According to ML-r2SCAN+D4, La2SnSe4 (R-3m) has a ΔE_f of -1.7 eV atom⁻¹.
At the ML-r²SCAN level, WMoO6 (R3m) (temperature: 300) shows an isotope-pure κ_ph at T = 300 K, averaged over directions (BTE, r2SCAN) of 5 W m-1 K-1.
According to ML-RPBE, the (001) surface of Zr5Pd3 (P4/mmm) has an energy of hydrogen adsorption with the revised Perdew–Burke–Ernzerhof (RPBE) functional of -0.5 eV.
According to ML-r2SCAN+rVV10, Ba2PbO4 (P21/m) has a ΔE_f of -2.2 eV atom⁻¹.
According to ML-r²SCAN, orthorhombic Zr₄Fe₁₈CoNi (#58) has a ΔE_f of -0.1 eV atom⁻¹.
According to ML-r²SCAN, monoclinic Sr₄Pb₃Cu₂S₈ (#12) has a K_0 of 54 GPa.
According to ML-r²SCAN, a cubic ScAg₆Cd(100) slab (#225) has a specific surface energy of 1.1 J/m².
According to ML-r²SCAN, triclinic Ni₂V₂O₇ (#2) (calculated at 300 K) has a κ_L (isotopically pure) of 4 W m-1 K-1.